Crystal	Space group	Functional	Longitudinal e_max [C m⁻²]
B5Ca3O15Y3	P63mc	ML-r²SCAN	0.2